Li₂SrCr₂Se₅ [#13], Se-on-Li antisite; ML-r2SCAN+rVV10 with HSE06 band edges (remark: further charges may be stable); acceptor ionization energy (0/-1) 0.9 eV
Nb₃Au [#65]; ML-r²SCAN; incompressibility 185 GPa
TaFeAs(110) surface [#216]; ML-r2SCAN+rVV10; ionization potential (IP) 4.2 eV
amorphous Ge31Sb9Te60; ML-r2SCAN+rVV10 (remark: a learned potential made the glass); tensile modulus 24 GPa
BaAu10Bi [Pmmm]; ML-r²SCAN; bulk resistivity at room temperature 39 μΩ cm
1:2 ordered perovskite Ba₃MgTa₂O₉, O vacancy; ML-HSE06 (remark: further charges may be stable); (+1/0) thermodynamic transition level above the valence band edge 4.2 eV
Zr₄V₆Ge₂₃Ir₃O₄ [#15]; ML-r²SCAN; incompressibility 140 GPa
Fr₂NaEuBr₆ [#225]; ML-HSE06; estimated bandgap 1.5 eV
amorphous In₀.₅₈As₀.₂Te₀.₁₆Sn₀.₀₆; ML-r2SCAN+rVV10 (remark: a learned potential made the glass); density 6.4 g/cm3
YTeO₃(BO₃) [#64]; ML-r2SCAN and r2SCAN+rVV10; static dielectric constant ε0 10
bcc Cr (110) on top of orthorhombic CrB (010); ML-r2SCAN+rVV10 (remark: this method failed a lab check); work of interfacial separation 5.6 J/m2
TiGe3 [P21/m]; ML-r²SCAN; incompressibility 96 GPa